Machine-learning estimates, not calculations

With ML-estimated HSE06, we obtain for As on the O sublattice and a single Hf interstitial on neighbouring sites in polar orthorhombic HfO2 a stabilization energy of the pair in As_O(+1) + Hf_i(+4) → As_O–Hf_i(+5) of 0.1 eV.

With estimated HSE06, we obtain for Cd_int in charge state 0 in α-Al2O3 a migration barrier of 1.36 eV.